Approximate values from a learned model for materials that may not exist

[ML-r2SCAN meta-GGA] Sc2Hf2ZrSi3 (space group Cmcm, no. 63), (111) face: r²SCAN adsorption energy of H = -1.29 eV
[ML-RPBE] Cu5Mo4O12 (space group C2/m, no. 12), (111) face: RPBE ΔE_ads(*O) = 0.17 eV